Predictions of a model fitted to DFT for real and hypothetical materials:

| Formula | Symmetry | Case | Functional | Remark | Result |
|---|---|---|---|---|---|
| Zr3Sc4SnP8 | C2/m | - | ML-r2SCAN | - | energy of formation -1.39 eV per atom |
| LiFeSb2Se6 (2L) | - | - | ML-r2SCAN+rVV10 | this method failed a lab check | work of separation 0.307 J/m² |
| CuScHfGe2Se6 | Pmn21, No. 31 | - | ML-r2SCAN | - | mean lattice thermal conductivity with one isotope of each element at 300 K by the Boltzmann equation in r2SCAN 1.17 W/(m K) |
| Ba4Nb2TeO12 | R3m, No. 160 | point defect Mn(Nb) | ML-r2SCAN with HSE06 band edges | further charges may be stable | transition level above valence band (0/-1) 1.22 eV |